Compound; Functional; Remark; Result
interface between Si0.9Mg0.1O1.9 and InAlAs2; ML-r2SCAN with hybrid band edges; "a learned potential made the glass; this method failed a lab check"; conduction band discontinuity (Si0.9Mg0.1O1.9 relative to InAlAs2) 3.23 eV
tetragonal Pt2Si(101)/orthorhombic NdRhO3(100) stack; ML-r2SCAN+rVV10 with HSE06 band edges; "this method failed a lab check; 4f levels left out"; n-type Schottky barrier height 1.15 eV